CaTiGe2O7 (C2) was studied in ML-DFT (r2SCAN), where its effective d_33 along the optimum direction equals 17 pC/N. Al2BeTe4 (P1, No. 1) was studied in ML-r²SCAN+rVV10 and r²SCAN, where its effective d_33 along the optimum direction equals 2 pC/N. strontium monoselenide (R3m, No. 160) was studied in ML-r²SCAN+rVV10 and r²SCAN, where its effective d_33 along the optimum direction equals 4 pC/N. AlCaNiO6 (P4_2nm, No. 102) was studied in ML-PBEsol+U, where its effective d_33 along the optimum direction equals 3 pC/N. Within ML-DFT (r2SCAN), BaSrGeO4 (P212121) is found to have an effective d_33 along the optimum direction of 1 pC/N. Within ML-r²SCAN+rVV10 and r²SCAN, As4Se3Te3 (Cm, No. 8) is found to have an effective d_33 along the optimum direction of 37 pC/N. Ge2O7SrZr (C2, No. 5) was studied in ML-DFT (r2SCAN), where its effective d_33 along the optimum direction equals 7 pC/N. Within ML-DFT (r2SCAN), Hf3GeO8 (I-42m) is found to have an effective d_33 along the optimum direction of 43 pC/N. Within ML-DFT (r2SCAN), Ag2Al2S3Te (C2, No. 5) is found to have an effective d_33 along the optimum direction of 7 pC/N. Within ML-DFT (r2SCAN), As2MgO8Zr (P6_3mc, No. 186) is found to have an effective d_33 along the optimum direction of 2 pC/N. As3GaIn2 (Cc, No. 9) was studied in ML-DFT (r2SCAN), where its effective d_33 along the optimum direction equals 1 pC/N. MgGa2Te4 (Pc) was studied in ML-DFT (r2SCAN), where its effective d_33 along the optimum direction equals 3 pC/N. MgSc2ZrO6 (R3) was studied in ML-DFT (r2SCAN), where its effective d_33 along the optimum direction equals 2 pC/N. GaGeHMg (P3m1, No. 156) was studied in ML-DFT (r2SCAN), where its effective d_33 along the optimum direction equals 8 pC/N. Within ML-DFT (r2SCAN), O7Si2SrTi (C2, No. 5) is found to have an effective d_33 along the optimum direction of 7 pC/N. Within ML-DFT (r2SCAN), GeMgO12S3 (R3c, No. 161) is found to have an effective d_33 along the optimum direction of 3 pC/N. CdZn7S8 (F-43m) was studied in ML-DFT (r2SCAN), where its effective d_33 along the optimum direction equals 1 pC/N. Within ML-r²SCAN+rVV10 and r²SCAN, AlBi3Se6 (Cmc2_1, No. 36) is found to have an effective d_33 along the optimum direction of 25 pC/N. Within ML-DFT (r2SCAN), O6SW (Amm2, No. 38) is found to have an effective d_33 along the optimum direction of 4 pC/N. Within ML-DFT (r2SCAN), SrLaON (Pca21) is found to have an effective d_33 along the optimum direction of 76 pC/N. LaNaSe5SiSr (I-42d, No. 122) was studied in ML-r²SCAN+rVV10 and r²SCAN, where its effective d_33 along the optimum direction equals 15 pC/N. Within ML-DFT (r2SCAN), Al2GaSb3 (Cc, No. 9) is found to have an effective d_33 along the optimum direction of 2 pC/N. Al3ErNd4O12 (R32, No. 155) was studied in ML-DFT (r2SCAN), where its effective d_33 along the optimum direction equals 2 pC/N. Ag4FeGe2S7 (P1, No. 1) was studied in ML-r²SCAN and PBEsol+U, where its effective d_33 along the optimum direction equals 7 pC/N. Within ML-r²SCAN+rVV10 and HSE06, C6H8CuO4S2 (P2_12_12, No. 18) is found to have an effective d_33 along the optimum direction of 1 pC/N. Within ML-DFT (r2SCAN), Rb2Pb2O3 (I213) is found to have an effective d_33 along the optimum direction of 1 pC/N. Within ML-r²SCAN+rVV10 and r²SCAN, Al2Lu3O12Y3 (Pc, No. 7) is found to have an effective d_33 along the optimum direction of 2 pC/N. AsBa2MgSb (Cmc2_1, No. 36) was studied in ML-r²SCAN+rVV10 and r²SCAN, where its effective d_33 along the optimum direction equals 14 pC/N. Within ML-r²SCAN+rVV10 and r²SCAN, Cl8F4K6Zn3 (P2_1, No. 4) is found to have an effective d_33 along the optimum direction of 6 pC/N. AsBaBeFO4 (Cc, No. 9) was studied in ML-DFT (r2SCAN), where its effective d_33 along the optimum direction equals 4 pC/N. Ac3Ag2Al2S10Yb (P1, No. 1) was studied in ML-r²SCAN+rVV10 and r²SCAN, where its effective d_33 along the optimum direction equals 14 pC/N. Within ML-DFT (r2SCAN), AsMg2N3 (F-43m, No. 216) is found to have an effective d_33 along the optimum direction of 5 pC/N.